Rough figures, taken from calculations and perturbed at random.

System: InSb/InAs0.125Sb0.875 on InAs0.125Sb0.875(001) (remark: a layer has next to no gap); functional: approximate HSE06 + spin-orbit coupling; electron barrier from the first layer into the second: -0.36 eV.
The approximate HSE06 value of the segregation energy (from the interior of GaAs) for N in place of As or P at the interface of In0.5Ga0.5P on GaAs(001) (1.56×10¹⁴ per cm²) is about -0.2 eV.
For the shift of the band offsets (GaAs less Ge) for substitutional C on the Ge site at the GaAs/Ge(110) interface (1.46×10¹⁴ atoms/cm²), the approximate r²SCAN value is 0.07 eV.
For an Y–Al defect pair (Y_Zr–Al_Hf) in HfZrO4 (Pc, chemically ordered alloy), we find the approximate PBE0 binding energy (positive if they attract) (Al_Hf(-1) + Y_Zr(-1) → Al_Hf–Y_Zr(-2)) to be about 0.23 eV.
Evaluating the upper bound on the migration barrier (in all three dimensions) for Fe migration by the interstitial mechanism in HfSiO4 (I41/amd, zircon-type, charge +3, unpaired electrons: 5) with approximate r²SCAN gives about 1.40 eV.
With exchange and correlation described by approximate r²SCAN, the shift of the band offsets (In0.25Ga0.75As less GaAs) for H as an interstitial at the interface of In0.25Ga0.75As on GaAs(001) (1.56×10¹⁴ per cm²) is 0.0 eV.
